Values estimated by a neural network for materials that may not exist (not simulated directly)

According to ML-HSE, Cu8CaBa15O24 in #5 has a mass density of 6.19 g/cm³. According to ML-r²SCAN, PtCa4O6 in #167 has a splitting of the top two valence bands of 0.008 eV. At the ML-r²SCAN level, Sr3Si2Ni2Ge4 in #71 shows an imaginary part of the interband dielectric function at 0.5 eV of 36.6. At the ML-r2SCAN+rVV10 level, SbPO2F6 in #12 shows a pressure derivative of the band gap of -22 meV/GPa. At the ML-r2SCAN with spin–orbit coupling level, RbCl3 in #63 shows a spin splitting ΔE_VB of 0.00 meV. At the ML-r²SCAN level, orthorhombic Gd2Si2O7 in #62 shows a highest phonon frequency ω_max of 1085 cm^-1. At the ML-r2SCAN with spin–orbit coupling level, NaTi2Ge2NOF18 in P-1 shows a spin-splitting energy ΔE (CB) of 0.0 meV. According to ML-r2SCAN shifted to the HSE06 gap, Zn3N2O8 in #14 has a refractive index n (λ = 589 nm) of 1.74.